Ag5IrMg6 (Immm) was studied in ML-r²SCAN, where its plasma frequency equals 6.10 eV.
Within ML-HSE, Ge3Mo2O9 (P-1) is found to have a shear modulus of 105 GPa.
Rb2Mg3B8MoC2N10 (Pmma) was studied in ML-r²SCAN, where its mean lattice thermal conductivity with one isotope of each element at 300 K by the Boltzmann equation in r2SCAN equals 25.6 W/(m K).
Within ML-r²SCAN, a (010)-oriented AgCa surface (Cmcm) is found to have a work function of 2.69 eV.
YGa2/Ga2AsSb (001) was studied in ML-r²SCAN, where its interface energy equals 0.29 J/m².
a (40-1)-oriented Na3YP2O8 surface (C2/m) (from the bulk band edges) was studied in ML-HSE, where its ionization energy equals 7.02 eV.
a (20-1)-oriented MoInO4F surface (C2/m) (from the bulk band edges) was studied in ML-r²SCAN, where its ionization energy equals 9.35 eV.
Within ML-HSE, Cs2TiSe4 (C2/m) is found to have a predicted band gap of 2.32 eV.